Machine-learning estimates, not calculations

{"compound": "Al2O3", "space_group": "C2/m", "system": "P migration by the vacancy mechanism, θ-phase, on O's site, paired with a vacancy of O, charge +3", "method": "ML-estimated r2SCAN", "migration barrier [eV]": 2.45}
{"compound": "4H-SiC", "space_group": "P63mc", "system": "Sb on C's site next to Ti on Si's site", "method": "ML-HSE06", "complex binding energy (> 0 is attractive) for (Sb_C-Ti_Si)[0] formed from Sb_C[+] + Ti_Si[-] [eV]": 1.19}
{"compound": "polar orthorhombic HfO2", "space_group": "Pca2_1", "system": "Li_Hf–O_i", "method": "ML-estimated HSE06", "complex binding energy (> 0 is attractive) for (Li_Hf-O_i)[5-] formed from Li_Hf[3-] + O_i[2-] [eV]": -0.27}
{"compound": "β-Ga2O3", "system": "Sc_Ga–C_i", "method": "estimated HSE06", "remark": "shallow levels aren't counted", "(2+/+) thermodynamic transition level above the valence band edge [eV]": 2.31}
{"compound": "alpha-quartz SiO2", "system": "Sc_Si–Zr_Si", "method": "ML-HSE06", "remark": "shallow levels aren't counted", "(+/0) thermodynamic transition level above the valence band edge [eV]": 0.64}
{"compound": "wurtzite AlN", "space_group": "P6_3mc", "system": "P_N–N_i", "method": "ML-predicted HSE06", "complex binding energy (> 0 is attractive) for (P_N-N_i)[5+] formed from P_N[3+] + N_i[2+] [eV]": 2.14}